Estimated by a model fitted to DFT

Compound; System; Theory; Migration barrier [eV]
rutile SnO₂; vacancy-mediated Be diffusion on the Sn sublattice, q = -6; ML-HSE06; 1.79